Estimated by a model fitted to DFT

ML-estimated r2SCAN+rVV10 run on P6222 NbGe2(0001) on Pm-3m ScPt3(111) finished: work of separation = 3.8 J m-2
ML-estimated r2SCAN+rVV10 run on I4/mcm TiSb2(101) on P6/mmm ZrB2(0001) finished: work of separation = 3.4 J m-2
ML-estimated r2SCAN+rVV10 run on cubic TmAu(110)/TiSi2(021) [Cmcm] interface finished: work of separation = 2.6 J m-2
ML-estimated r2SCAN+rVV10 run on Fe(110) on a RuB2(110) substrate (remark: this method has passed no lab check, and failed one on pairs that react) finished: work of separation = 4.6 J m-2
ML-estimated r2SCAN+rVV10 run on cubic YPt3(111)/paraelectric BaAl2O4(0001) interface (remark: this method failed a lab check: work of separation) finished: work of separation = 1.8 J m-2
ML-estimated r2SCAN+rVV10 run on Pnma Ir2Si(010) on Cmcm CaPtO3(110) (remark: this method failed a lab check: work of separation) finished: work of separation = 3 J m-2
ML-estimated r2SCAN+rVV10 run on La(111) on Mo2C(111) (ζ-Fe2N structure) (remark: this method has passed no lab check, and failed one on pairs that react) finished: work of separation = 3.1 J m-2
ML-estimated r2SCAN+rVV10 run on fcc Pt(100)/tetragonal TiAl3(001) interface finished: work of separation = 6.5 J m-2
ML-estimated r2SCAN+rVV10 run on cubic SrS(100)/tetragonal CdZnTe2(112) [zincblende (110)] interface finished: work of separation = 0.3 J m-2
ML-estimated r2SCAN+rVV10 run on cubic TmAu(100)/cubic BaZrO3(110) interface (remark: this method failed a lab check: work of separation) finished: work of separation = 1.9 J m-2
ML-estimated r2SCAN+rVV10 run on P4/mmm MnPd(001) on P63/mmc Pt2B(0001) finished: work of separation = 3.8 J m-2
ML-estimated r2SCAN+rVV10 run on fcc Al(111)/antiperovskite Ti3AlN(100) interface finished: work of separation = 2.5 J m-2